Source of all values: a machine-learned model estimating the named method's output, not calculations or measurements. Some random noise has been added.

The surrogate hybrid DFT (HSE06) value of the capture energy (drop in energy on adding one neutral interstitial to the neutral cluster) for the defect in α-germanium made by adding a single Ti interstitial to a complex of one vacancy and one C on adjoining lattice sites is 4.6 eV.
With surrogate hybrid DFT (HSE06), the trapping energy (energy released when the neutral cluster binds one more neutral interstitial) for an extra Ta atom between lattice sites attached to a complex of one vacancy and two Zn on adjoining lattice sites in diamond cubic Si (Fd-3m, no. 227) is 2.62 eV.
When a film of Pb(001) on ζ-Fe2N-structured Mo2C(111) with an amount of Cl equivalent to 1.58 ML at the interface (remark: not checked against measurements) is treated with surrogate DFT (r2SCAN), the impurity-modified work of separation is 1.33 J m-2.
This section concerns the Os(0001)/CrB-structured VB(111) interface after the addition of H at a coverage of 1/2 ML (remark: not checked against measurements), whose separation energy per unit area (after relaxation, impurity kept on the side that minimizes the energy) in surrogate DFT (r2SCAN) is 3.3 J m-2.
As for the Mn interstitial sitting between the W (bcc) film and the SiGe(001) surface (remark: an idealized interface), the segregation energy (best interface site versus semiconductor bulk, negative values favour pile-up) with surrogate DFT (r2SCAN) comes out at -2.4 eV.
For the Mn_i–Ga_B pair in zinc-blende boron nitride, the complex binding energy (neutral defects, positive = bound) expected from surrogate hybrid DFT (HSE06) is 0.86 eV.
